Q: What does ML-r2SCAN+rVV10 with HSE06 band edges give for a hexagonal ZnS(0001)A [4H polytype]/chalcopyrite MgGeAs$_2$(110) stack?
A: The valence offset (film less substrate) is -1.1 eV.